## bilayer of CrSiTe₃
ML-r2SCAN+rVV10 results
remark: this method failed a lab check
energy per unit area required to separate the layers: 0.27 J m-2

## bilayer of TaSn₂S₃
ML-r2SCAN+rVV10 results
remark: this method failed a lab check
energy per unit area required to separate the layers: 0.39 J m-2